{"formula": "rhombohedral Y2Mn3I", "sg": "#166", "xc": "ML-r2SCAN", "bulk modulus B [GPa]": 48.7}
{"formula": "1L WSSe (Se side down) supported on iridium(100)", "xc": "ML-r2SCAN+rVV10", "W_ad (unrelaxed) [J/m^2]": 1.41}
{"formula": "AgMnInTe3", "sg": "Cm", "case": "(110) surface", "xc": "ML-r2SCAN+rVV10", "ionisation energy [eV]": 5.48}
{"formula": "tetragonal ScCl3", "sg": "#109", "case": "300 K", "xc": "ML-r2SCAN+rVV10", "lattice thermal conductivity without isotope scattering [W/mK]": 1.76}
{"formula": "orthorhombic LaGaO3", "sg": "#62", "xc": "ML-r2SCAN", "orientation-averaged linear expansion coefficient α(300 K) [×10⁻⁶ K⁻¹]": 8.8}
{"formula": "trigonal Ga2Mg3", "sg": "#164", "case": "single Mg ↔ Ga site swap, charge: 0", "xc": "ML-r2SCAN", "E_f (close antisite pair) [eV]": 0.84}
{"formula": "NaSbSeS", "sg": "P-1", "xc": "ML-r2SCAN+rVV10", "electron band mass [m_0]": 0.37}
{"formula": "amorphous La0.63Al0.37O0.73N0.51", "xc": "ML-r2SCAN with HSE06's shift", "remark": "a learned potential made the glass; this method failed a lab check", "estimated Tauc gap [eV]": 3.23}
{"formula": "tetragonal Ba3Sr2Mg10P10", "sg": "#91", "case": "S incorporated on the P sublattice (S_P)", "xc": "ML-r2SCAN with HSE06 band edges", "remark": "further charges may be stable", "(+/0) level relative to the valence band maximum [eV]": 1.73}
{"formula": "amorphous B2O3-Al2O3-SiO2 (27.5 mol% B2O3 and 25.2 mol% Al2O3, balance SiO2)", "xc": "ML-r2SCAN+rVV10", "remark": "a learned potential made the glass", "Young's modulus (Y) [GPa]": 61}
{"formula": "La2MnTiO6", "sg": "P21/c", "xc": "ML-r2SCAN+U and HSE06", "low-frequency dielectric constant": 36.4}
{"formula": "rhombohedral SrZnSnWO6", "sg": "#160", "xc": "ML-r2SCAN", "optical dielectric constant calculated with r2SCAN": 5.07}
{"formula": "triclinic Ba2CO4", "sg": "#2", "xc": "ML-r2SCAN0", "electronic part of the relative permittivity (ε_el)": 2.87}
{"formula": "cubic Y3Hg3C", "sg": "#227", "case": "(111) slab", "xc": "ML-RPBE", "energy of adsorption of OH (GGA-RPBE) [eV]": -2.12}
{"formula": "orthorhombic germanium monosulfide (100) with a tetragonal tantalum phosphide (001) overlayer", "xc": "ML-r2SCAN+rVV10 with HSE06 band edges", "remark": "this method failed a lab check", "electron injection barrier [eV]": 0.60}
{"formula": "orthorhombic Li2CdGeSe4", "sg": "#31", "xc": "ML-r2SCAN", "optical dielectric constant calculated with r2SCAN": 5.34}
{"formula": "cubic titanium nickel tin (110) on cubic scandium oxide (110)", "xc": "ML-r2SCAN+rVV10 with HSE06 band edges", "VBO (film − the substrate) [eV]": 3.57}
{"formula": "orthorhombic CaAl2S4", "sg": "#62", "case": "interstitial Al (Al_i)", "xc": "ML-r2SCAN with HSE06 band edges", "remark": "further charges may be stable", "(+/0) level relative to the valence band maximum [eV]": 3.31}
{"formula": "amorphous Si0.62La0.32Sc0.06O1.32N0.33", "xc": "ML-r2SCAN", "remark": "a learned potential made the glass", "energy of formation [eV per atom]": -2.84}
{"formula": "CsMg3ZnBr15", "sg": "Pbca", "xc": "ML-r2SCAN+rVV10", "formation enthalpy [eV per atom]": -1.09}
{"formula": "orthorhombic Pd3Cu2Ga", "sg": "#65", "case": "(101) slab", "xc": "ML-r2SCAN", "surface energy γ [J/m^2]": 1.59}
{"formula": "monoclinic ZrAlZn10Ni4Ag", "sg": "#10", "xc": "ML-r2SCAN", "plasma frequency [eV]": 4.03}
{"formula": "HgTiN2", "sg": "P3m1", "xc": "ML-r2SCAN", "average lattice thermal conductivity κ_L at 300 K without isotope scattering (Boltzmann transport equation, r2SCAN) [W/mK]": 3.8}
{"formula": "2L-OsCdS6", "xc": "ML-r2SCAN+rVV10", "remark": "this method failed a lab check", "interlayer separation energy [J/m^2]": 0.375}
{"formula": "tetragonal Pr3CuO", "sg": "#127", "case": "(100) slab", "xc": "ML-r2SCAN", "work function [eV]": 2.56}
{"formula": "monoclinic TlSe2Br", "sg": "#8", "xc": "ML-r2SCAN+rVV10", "formation enthalpy [eV per atom]": -0.38}
{"formula": "tetragonal NbNi6Si", "sg": "#123", "xc": "ML-OFR2", "estimated energy band gap [eV]": 0.00}
{"formula": "triclinic Sc9V4N14", "sg": "#2", "case": "(10-1) slab", "xc": "ML-r2SCAN", "work function [eV]": 3.02}
{"formula": "amorphous zirconia with a crystalline Zr3WC4 overlayer, with 7 interfacial O atoms per nm²", "xc": "ML-r2SCAN", "remark": "a learned potential made the glass; this method failed a lab check", "effective work function (EWF) [eV]": 3.78}
{"formula": "amorphous SiO2-In2O3-SnO2-Ga2O3 (28 mol% SnO2, 14 mol% In2O3 and 13.4 mol% Ga2O3, balance SiO2)", "xc": "ML-r2SCAN+rVV10", "remark": "a learned potential made the glass", "Young's modulus (Y) [GPa]": 92}
{"formula": "trigonal YAg3OIBr3", "sg": "#144", "xc": "ML-HSE06", "electronic part of the relative permittivity (ε_el)": 4.40}
{"formula": "LaSi on GaN(0001)", "xc": "ML-r2SCAN", "γ_int [J/m^2]": 0.74}